# Surrogate-model predictions for known or invented materials

Task: estimate the ML-HSE06 hybrid DFT result for triclinic Gd<sub>3</sub>Y<sub>13</sub>O<sub>24</sub> (space group P1).
Answer: high-frequency relative permittivity 3.57

Task: estimate the ML-HSE06, on the structure from r2SCAN+U result for triclinic Cr<sub>4</sub>Sn<sub>5</sub>GeO<sub>18</sub> (space group P1).
Answer: high-frequency relative permittivity 4.40

Q: What does ML-r2SCAN and HSE06 give for orthorhombic Ba<sub>3</sub>Sr<sub>3</sub>Cu<sub>6</sub>As<sub>4</sub>Se<sub>6</sub>S<sub>9</sub> (space group P2<sub>1</sub>2<sub>1</sub>2<sub>1</sub>)?
A: The high-frequency relative permittivity is 6.47.

Task: estimate the ML-r2SCAN+U and HSE06 result for triclinic Nd<sub>2</sub>V<sub>2</sub>O<sub>7</sub> (space group P-1).
Answer: high-frequency relative permittivity 4.38

Q: What does ML-HSE06, on the structure from r2SCAN+rVV10 give for triclinic Mg<sub>4</sub>Cd<sub>2</sub>Ge<sub>3</sub>Te<sub>9</sub> (space group P-1)?
A: The high-frequency dielectric constant (HSE06) is 9.5.

Q: What does ML-r2SCAN and HSE06 give for Sr3FeSbO7 (space group P212121)?
A: The high-frequency relative permittivity is 3.75.

Q: What does ML-r2SCAN meta-GGA give for orthorhombic NH<sub>4</sub>BePO<sub>4</sub> (space group Pna2<sub>1</sub>)?
A: The high-frequency relative permittivity is 2.51.

Q: What does ML-r2SCAN meta-GGA give for monoclinic CaAlNbO<sub>5</sub> (space group C2/c)?
A: The high-frequency relative permittivity is 3.94.

Task: estimate the ML-HSE06 hybrid DFT result for CsTeO2(NO3)3 (space group R-3c).
Answer: high-frequency relative permittivity 2.47

Q: What does ML-HSE06 hybrid DFT give for monoclinic TlNbO<sub>4</sub> (space group C2/c)?
A: The high-frequency relative permittivity is 5.22.

Task: estimate the ML-r2SCAN meta-GGA result for triclinic SnTa<sub>2</sub>TeO<sub>10</sub> (space group P1).
Answer: high-frequency relative permittivity 4.47

Q: What does ML-HSE06 hybrid DFT give for monoclinic BaCa<sub>2</sub>VAsO<sub>8</sub> (space group Cc)?
A: The high-frequency relative permittivity is 3.19.

Task: estimate the ML-r2SCAN meta-GGA result for LiCu3Re6Te3S8 (space group R-3c).
Answer: high-frequency relative permittivity 9.2

Task: estimate the ML-r2SCAN meta-GGA result for Mg2CdIn6Te4S8 (space group Imma).
Answer: high-frequency dielectric constant ε<sub>∞</sub> (r2SCAN) 8.2

Q: What does ML-r2SCAN meta-GGA give for orthorhombic Cs<sub>4</sub>Cu<sub>2</sub>BiAs (space group Amm2)?
A: The high-frequency relative permittivity is 6.49.

Task: estimate the ML-HSE06 hybrid DFT result for tetragonal PbCs<sub>2</sub>O<sub>4</sub> (space group I4<sub>1</sub>/a).
Answer: high-frequency relative permittivity 3.14